Surrogate-model predictions

ML-predicted r2SCAN+rVV10 run on Cmcm HfGe2(021) on P6/mmm LaGa2(0001) finished: work of separation = 2.46 J/m²
ML-predicted r2SCAN+rVV10 run on TaN(10−11) (ε-TaN structure) with a Sr(111) overlayer (remark: this method has passed no lab check, and failed one on pairs that react) finished: work of separation = 1.98 J/m²
ML-predicted r2SCAN+rVV10 run on Ga(001)/Pt2Si(100) stack finished: work of separation = 2.26 J/m²
ML-predicted r2SCAN+rVV10 run on P63/mmc Pt2B(0001) on Fd-3m ZrW2(110) finished: work of separation = 5.18 J/m²
ML-predicted r2SCAN+rVV10 run on Fd-3m MgAl2O4(110) on Pm-3m KTaO3(110) finished: work of separation = 2.7 J/m²
ML-predicted r2SCAN+rVV10 run on TiIr3(110)/ScPt3(100) stack finished: work of separation = 4.87 J/m²
ML-predicted r2SCAN+rVV10 run on PdGe(101)/SnO2(100) stack (remark: this method failed a lab check: work of separation) finished: work of separation = 1.13 J/m²
ML-predicted r2SCAN+rVV10 run on Pt3Si(11-1)/Sn(110) stack finished: work of separation = 2.45 J/m²
ML-predicted r2SCAN+rVV10 run on SrRuO3(010)/YRh2(100) stack finished: work of separation = 3.53 J/m²
ML-predicted r2SCAN+rVV10 run on MnPt(001)/NaYS2(0001) stack (remark: this method failed a lab check: work of separation) finished: work of separation = 0.68 J/m²
ML-predicted r2SCAN+rVV10 run on Pa-3 PdAs2(100) on R-3m CuCrO2(01-12) (remark: this method failed a lab check: work of separation) finished: work of separation = 1.03 J/m²
ML-predicted r2SCAN+rVV10 run on LuPd(100)/Ag2F(01-11) stack finished: work of separation = 3.69 J/m²
ML-predicted r2SCAN+rVV10 run on WC(11-20)/Cu(111) stack finished: work of separation = 3.54 J/m²
ML-predicted r2SCAN+rVV10 run on R-3m As(0001) on Pm-3n V3Sb(110) finished: work of separation = 3.92 J/m²
ML-predicted r2SCAN+rVV10 run on TaTe4(100)/ZrB2(0001) stack finished: work of separation = 2.52 J/m²
ML-predicted r2SCAN+rVV10 run on Pm-3m LaPb3(100) on Fm-3m ThGe(100) finished: work of separation = 1.44 J/m²